Estimates, from a fitted model

Columns: ML-estimated static dielectric constant; ML-estimated heat of formation [eV/atom]; ML-estimated shear modulus [GPa]; ML-estimated volume per atom [Å³]; ML-estimated Debye temperature [kelvin]
NdClS: 14.2 -2.5 32.4 24 280
Sr3MnNb2O9: 40.5 -3.1 72 13.1 460
Cd0.98Mg0.02As2: 17.2 -0.09 20.6 25 210
sulfur tetrabromide (SBr4) (space group #159): 5.7 -0.13 4.55 33 110
K5Si6Bi3O19: 9.6 -2.5 30.8 15.3 360
CoDyS3: 17.9 -1.4 47.1 17.9 330
Ba2YbNbCe0.0171Pb0.0009O6.036: 34.7 -3.5 72 14.7 400
Be2CuPtO5: 9.0 -1.7 73 9.5 480
Sr5Ta3.6Nb0.4O15: 34.2 -3.3 65 13.4 390
NaVZnO4: 8.1 -2.2 28.7 13.4 400
GeAg2SO6: 9.1 -1.3 18.9 12.8 260
Mg4Sc3Ta5O21: 16.6 -3.3 75 11.8 480
Ba1.92Nd0.04Ce0.04Mg0.4Cu0.6Pd2O7: 13.7 -1.7 38.8 14.1 320
CuZrTi3O9: 31.2 -3.0 69 11.1 550
Tb2Ti2S7: 35.8 -1.9 41.0 19.8 330
La2Sn2GeO9: 15.7 -2.7 57 13.7 420